| Compound | Space group | Case | Functional | Remark | Result |
|---|---|---|---|---|---|
| InₓGa₁₋ₓAs (x = 0.125)/AlAs interface on a (001) InP substrate | - | - | ML-HSE06+SOC | this method failed a lab check | hole barrier from the first layer into the second 0.54 eV |
| TiSiO₄ | #65 | V_O defect | ML-r²SCAN with HSE06 band edges | further charges may be stable | transition level above valence band (+1/0) 2.97 eV |
| CuAlTeSe | #9 | V_Se defect | ML-DD-RSH-CAM | further charges may be stable | transition level above valence band (0/-1) 1.55 eV |
| Fm-3m NbN(100) on P-3m1 Sm2O2S(01-11) | - | - | ML-r²SCAN+rVV10 with HSE06 band edges | this method failed a lab check; 4f levels left out | electron barrier 0.87 eV |
| amorphous Si₀.₆₇La₀.₂₆Y₀.₀₇O₁.₃₅₇N₀.₃₁₈ | - | - | ML-r²SCAN+rVV10 | a learned potential made the glass | density 3.97 g/cm³ |
| InBO₃ | #167 | Ge_B defect | ML-DFT-HSE06 | further charges may be stable | transition level above valence band (0/-1) 4.20 eV |
| Hf₁₃H₁₁Cl₂NSe₂S | #2 | - | ML-r²SCAN+rVV10 | - | formation energy -0.88 eV/atom |
| Tl₂Cr₄Ga₃AsO₁₉ | #4 | - | ML-DFT-r2SCAN | - | formation energy -1.69 eV/atom |